| Formula | Space group | Method | Result |
|---|---|---|---|
| Hf$_3$C$_2$Zr | P$\bar{3}$m1, No. 164 | ML-DFT (r2SCAN) | C12 76 GPa |
| ScAs(100) covered by NdB$_6$(111) | - | ML-r2SCAN+rVV10 | Φ(NdB$_6$) − Φ(ScAs) -0.30 eV |
| Ba$_2$RhCuGe$_6$ | R$\bar{3}$m, No. 166 | ML-DFT (r2SCAN) | λ at the reflectance dip 549 nm |
| ScAl$_6$Si | P4/mmm, No. 123 | ML-DFT (r2SCAN) | C$_{abs}$/V of a small sphere in water (700–1350 nm) 2.03 μm²/μm³ |